A fitted model's guesses:

With ML-DFT-r2SCAN, we obtain for Pr2Cu3SiTe2S2O17 in P-1 a vibrational free energy at 600 K of -40 meV atom⁻¹.
With ML-DFT-r2SCAN, we obtain for Cu₆InS₈ in No. 225 a vibrational free energy at 600 K of -130 meV atom⁻¹.
Calculations on Sr₂Mn₂Mo₃O₁₁ in No. 2 with ML-r2SCAN+U yield a vibrational free energy at 600 K of -61 meV atom⁻¹.
Calculations on Al2TiBr8 in C2/c with ML-r2SCAN+U+rVV10 yield a vibrational free energy at 600 K of -200 meV atom⁻¹.
Calculations on Ga₄SiAs₂Te in No. 121 with ML-r2SCAN+rVV10 yield a vibrational free energy at 600 K of -150 meV atom⁻¹.
Calculations on SbNiTaO₆ in No. 1 with ML-r2SCAN+U yield a vibrational free energy at 600 K of -33 meV atom⁻¹.
With ML-r2SCAN+U, we obtain for Ca₃ZnGeO₆ in No. 167 a vibrational free energy at 600 K of -58 meV atom⁻¹.
With ML-r2SCAN+rVV10, we obtain for ordered MgSe₀.₇₅S₀.₂₅ in No. 160 a vibrational free energy at 600 K of -133 meV atom⁻¹.
Calculations on Zn8Te7S in P321 with ML-r2SCAN+rVV10 yield a vibrational free energy at 600 K of -198 meV atom⁻¹.
With ML-DFT-r2SCAN, we obtain for NaYPd₆O₈ in No. 200 a vibrational free energy at 600 K of -61 meV atom⁻¹.
Calculations on Zr₂VAu in No. 225 with ML-DFT-r2SCAN yield a vibrational free energy at 600 K of -188 meV atom⁻¹.
With ML-DFT-r2SCAN, we obtain for Sc4N2S3 in C2/m a vibrational free energy at 600 K of -67 meV atom⁻¹.
Calculations on Sr₂CoSbO₆ in No. 2 with ML-r2SCAN+U yield a vibrational free energy at 600 K of -72 meV atom⁻¹.
With ML-r2SCAN+U, we obtain for MnCoBaO₆ in No. 163 a vibrational free energy at 600 K of -35 meV atom⁻¹.
Calculations on dipotassium telluride in No. 62 with ML-r2SCAN+rVV10 yield a vibrational free energy at 600 K of -252 meV atom⁻¹.
With ML-DFT-r2SCAN, we obtain for DyNiSn in No. 189 a vibrational free energy at 600 K of -192 meV atom⁻¹.